Calculated results with some random noise added

[approximate DFT-r2SCAN] copper, diffusion of the Au_{Cu}-V_{Cu} complex: 3D migration energy barrier Em = 0.98 eV
[approximate DFT-r2SCAN] ZrSiO4 (I41/amd), W migration by the interstitial mechanism, zircon-type, charge +2, unpaired electrons: 2 (remark: If the spin changes on the way, to 0 unpaired electrons, the barrier in r2SCAN could be as low as 0.99 eV; If the spin changes on the way, to 0 unpaired electrons, the barrier in HSE06 could be as low as 1.05 eV): migration energy barrier along the [0 0 1] direction = 1.07 eV
[approximate DFT-HSE06] monoclinic alumina (No. 12), diffusion of the Zn_{Al}-V_{Al} complex, θ-phase, net charge -4 (remark: The guest and the vacancy have formal charges of one sign, so they may repel, and be kept together only by the definition): migration energy barrier along the [0 1 0] direction = 2.57 eV
[approximate DFT-r2SCAN] hexagonal tungsten diselenide (No. 194), Sn_{i} diffusion, bulk 2H, doubly positive (remark: r2SCAN's barrier changed by -0.26 eV from the smaller supercell to the larger, so it may not be converged in the cell's size): energy barrier for migration within the (0 0 1) plane = 1.49 eV
[approximate DFT-HSE06] germanium, diffusion of the P_{Ge}-V_{Ge} complex, doubly negative, unpaired electrons: 1 (remark: At the lowest form or the saddle a carrier is only weakly bound, and spreads over much of the supercell): 3D migration energy barrier Em = 0.75 eV
[approximate DFT-r2SCAN] hexagonal silicon carbide (No. 186), Al_{i} diffusion, 4H, singly positive: energy barrier for migration within the (0 0 1) plane = 1.38 eV
[approximate DFT-r2SCAN] tetragonal tin dioxide (No. 136), Al_{i} diffusion, rutile, triply positive: migration energy barrier along the [0 0 1] direction = 0.69 eV
[approximate DFT-r2SCAN] TaN (P-6m2), Ru migration by the vacancy mechanism, WC-type, on Ta's site, paired with a vacancy of Ta (remark: 2 of the search's elastic bands or relaxations gave no result, which could hide a lower path): energy barrier for migration within the (0 0 1) plane = 3.58 eV
[approximate DFT-HSE06] trigonal germanium dioxide (No. 152), Cr_{i} diffusion, α-quartz, doubly positive, unpaired electrons: 4: migration energy barrier along the [0 0 1] direction = 0.22 eV
[approximate DFT-r2SCAN] tetragonal titanium dioxide (No. 136), Ni_{i} diffusion, rutile, doubly positive, unpaired electrons: 2 (remark: By the program's test, r2SCAN's top is a crossing of two electronic states, and not a smooth saddle): migration energy barrier along the [0 0 1] direction = 0.82 eV
[approximate DFT-r2SCAN] rhombohedral yttrium oxyfluoride (No. 166), diffusion of the La_{Y}-V_{Y} complex, rhombohedral, triply negative: energy barrier for migration within the (0 0 1) plane = 3.77 eV
[approximate DFT-r2SCAN] molybdenum, diffusion of the Sn_{Mo}-V_{Mo} complex: 3D migration energy barrier Em = 1.67 eV
[approximate DFT-HSE06] monoclinic hafnium oxide (No. 14), S_{i} diffusion, monoclinic, doubly negative (remark: r2SCAN's barrier changed by +0.62 eV from the smaller supercell to the larger, so it may not be converged in the cell's size; The r2SCAN search in 240 sites also met a path whose top is at only about 1.2 eV): energy barrier for migration within the (1 0 0) plane = 1.67 eV
[approximate DFT-r2SCAN] cubic boron arsenide (No. 216), Br_{i} diffusion, zinc-blende, singly positive: 3D migration energy barrier Em = 0.62 eV
[approximate DFT-r2SCAN] BeO (P63mc), Pt migration by the interstitial mechanism, wurtzite, charge 0: energy barrier for migration within the (0 0 1) plane = 0.82 eV
[approximate DFT-HSE06] cubic indium oxide (No. 206), diffusion of the Ti_{In}-V_{In} complex, bixbyite, doubly negative (remark: The lowest form's or the saddle's largest moves, in the smaller cell and then in HSE06, add up to over 0.8 Å, so HSE06's value is less sure): 3D migration energy barrier Em = 2.37 eV
[approximate DFT-r2SCAN] LaAlO3 (R-3c), Ta migration by the interstitial mechanism, rhombohedral, charge +2, unpaired electrons: 1: 3D migration energy barrier Em = 1.29 eV
[approximate DFT-r2SCAN] monoclinic zirconia (No. 14), Ga_{i} diffusion, monoclinic, singly positive: migration energy barrier along the [1 0 1] direction = 2.81 eV
[approximate DFT-HSE06] zinc selenide, La_{i} diffusion, triply positive: 3D migration energy barrier Em = 0.31 eV
[approximate DFT-r2SCAN] cubic yttrium oxide (No. 206), Mn_{i} diffusion, bixbyite, triply positive, unpaired electrons: 4 (remark: r2SCAN's barrier changed by -0.33 eV from the smaller supercell to the larger, so it may not be converged in the cell's size): 3D migration energy barrier Em = 1.05 eV
[approximate DFT-r2SCAN] monoclinic HZO (No. 7), Br_{i} diffusion, ordered ferroelectric, singly negative (remark: In r2SCAN a form with the displaced host atom further from the guest, or the host further rearranged, lies up to 0.6 eV below the lowest compact form): migration energy barrier along the [1 0 0] direction = 1.47 eV
[approximate DFT-HSE06] tetragonal hafnium silicate (No. 141), S_{i} diffusion, zircon-type, doubly positive: migration energy barrier along the [0 0 1] direction = 1.46 eV
[approximate DFT-r2SCAN] aluminum arsenide, Ta_{i} diffusion, net charge 0, unpaired electrons: 1 (remark: The search reached its limit of time before it had tried every likely hop, so a lower path is likelier than usual; If the spin changes on the way, to 3 unpaired electrons, the barrier in r2SCAN could be as low as 2.01 eV): 3D migration energy barrier Em = 2.02 eV
[approximate DFT-r2SCAN] LiTaO3 (R3c), Si migration by the interstitial mechanism, rhombohedral, charge +2: 3D migration energy barrier Em = 2.87 eV